Estimated by a model fitted to DFT

ML-predicted HSE06 hybrid DFT predicts that interstitial Fe next to interstitial K in MgO in Fm-3m (remark: shallow levels aren't counted) has a trap level Et − Ev (+/2+) of 4.37 eV.
ML-estimated HSE06 hybrid DFT predicts that an O–N defect pair (O_Ge–N_Ge) in Ge has a binding energy of the complex (isolated defects minus complex) for n-type limit, EF = Ec of 1.74 eV.